These calculated values have been blurred a little, so none is exact

Within approximate HSE06, a complex of a Ba_Hf substitution and indium substituting for hafnium in monoclinic HfO2 is found to have a stabilization energy of the pair in Ba_Hf(-2) + In_Hf(-1) → Ba_Hf–In_Hf(-3) of -0.24 eV.